Learned estimates of DFT results (not first-principles results):

Crystal	Symmetry	System	Functional	Remark	Result
amorphous Ge73Zr27 oxide	-	-	ML-r²SCAN+rVV10	a learned potential made the glass	energy of formation -2.21 eV/atom
ScZr2Ag	Pmma	(021) surface	ML-r2SCAN	-	surface energy per unit area 1.55 J m⁻²
BaHfWO6	Pnma	(210) surface	ML-r2SCAN	-	E_vac − E_VBM 6.73 eV
film of largely disordered Rh3Ru on a-ZrO2, with 2 interfacial O atoms per nm²	-	-	ML-r2SCAN	a learned potential made the glass	unrelaxed work of separation 1.91 J m⁻²
β-AlxIn1−xGaO3 (x = 0.75)/β-Al1.5In0.25Ga0.25O3 heterostructure, coherently strained to (−201)-oriented β-Ga2O3	-	-	an ML model of a dielectric-dependent hybrid + spin-orbit coupling	this method failed a lab check	valence band offset ΔE_v (positive if lower in β-Al1.5In0.25Ga0.25O3) 0.24 eV
Co/AlN(000-1) metal-semiconductor junction	-	-	ML-r2SCAN	-	interfacial energy per unit area (γ_int) 3.29 J m⁻²
monolayer BiOCl in contact with V(110)	-	-	ML-r²SCAN+rVV10 with HSE06 band edges	this method failed a lab check	n-type Schottky barrier -0.06 eV
Mg2Zn2Al	P4/mbm, No. 127	-	ML-r2SCAN	-	predicted energy band gap 0.00 eV
MgCdTe2	R3m	-	ML-r2SCAN	without LO-TO splitting	highest-frequency Γ mode without LO–TO splitting 250 cm⁻¹
TiSi2/ZnO(000-1) metal-semiconductor junction	-	-	ML-r²SCAN with HSE06 band edges	this method failed a lab check	n-type Schottky barrier 0.28 eV
bcc Ta	-	dilute solid solution of manganese	ML-r2SCAN	-	heat of solution with respect to the pure elemental solute 0.27 eV
As2Te2Se	R-3m, No. 166	(0001) face, from the bulk band edges	ML-r²SCAN+rVV10	-	E_vac − E_VBM 4.82 eV
SrSb8O14	Pbam, No. 55	-	ML-r2SCAN	without LO-TO splitting	highest-frequency Γ mode without LO–TO splitting 753 cm⁻¹
LiGaO2(100)/Cu(111) interface	-	-	ML-r²SCAN+rVV10	this method failed a lab check	reversible work per unit area to separate the interface into two free surfaces 1.64 J m⁻²
BaMn2OTe2	Imm2	-	ML-HSE06	-	predicted energy band gap 2.36 eV
Ti4Zn7CuAg2	P4/mmm, No. 123	(001) face	ML-r2SCAN	-	work function φ 4.11 eV
Zr2Ta4C3P3	C2/c, No. 15	-	ML-r2SCAN	-	shear modulus of elasticity 149 GPa
ZnAl2Se4	C2/m, No. 12	-	ML-HSE06	-	clamped-ion dielectric permittivity ε(∞) 7.14
orthorhombic BaMgF4(010) with a rock-salt HoAs(100) overlayer, lattice match 2	-	-	ML-r²SCAN+rVV10 with HSE06 band edges	this method failed a lab check; 4f levels left out	n-type Schottky barrier 2.17 eV
a-S-Te-As-Si (27 at.% Te, 15 at.% As and 9 at.% Si, balance S)	-	-	ML-r²SCAN+D3	a learned potential made the glass	ΔE_f -0.15 eV/atom
a-SiTiON (30.9 at.% Si, 4.6 at.% Ti, 51.6 at.% O and 12.9 at.% N)	-	-	ML-r²SCAN with HSE06's shift	a learned potential made the glass; this method failed a lab check	predicted Tauc gap energy E_T 3.98 eV
cubic Cs2TeBr6(111)/hexagonal BN(0001) stack, lattice match 2	-	-	ML-r²SCAN+rVV10 with HSE06 band edges	-	valence band offset ΔE_v (positive if lower in BN) 0.36 eV
La3MnIn15Pd3Pt4	Pm-3m	-	ML-r2SCAN	-	compression modulus 89 GPa
Ta2AlC/CdTe(001) metal-semiconductor junction	-	-	ML-r2SCAN	-	interfacial energy per unit area (γ_int) 0.71 J m⁻²
1:2 ordered perovskite Ba3MgNb2O9(01-11) with a cubic ZnSe(110) overlayer, lattice match 3	-	-	ML-r²SCAN+rVV10	this method failed a lab check	work per unit area to separate the interface into two free surfaces 0.65 J m⁻²
RhSn2/InGaAs2(001) metal-semiconductor junction	-	-	ML-r²SCAN with HSE06 band edges	this method failed a lab check	n-type Schottky barrier 0.00 eV
PtIn2 on InGaP2(110)	-	-	ML-r2SCAN	-	interfacial energy per unit area (γ_int) 0.88 J m⁻²
Li2GeN2	P21/c	(010) surface, from the bulk band edges	ML-r2SCAN	-	E_vac − E_VBM 4.82 eV
RbVPd4F16	C2/m, No. 12	-	ML-r²SCAN+U	-	compression modulus 35.2 GPa
Bi3Te2Pd3Se2	P21/m, No. 11	-	ML-r²SCAN+rVV10	-	enthalpy of formation -0.34 eV/atom
MgInAlSe4	I-4, No. 82	(112) face	ML-r²SCAN+rVV10	-	E_vac − E_VBM 6.02 eV
a-WYAlON (15.2 at.% W, 13.6 at.% Y, 11.2 at.% Al, 15 at.% O and 45.1 at.% N)	-	-	ML-r²SCAN+rVV10	a learned potential made the glass	density ρ 6.54 g cm⁻³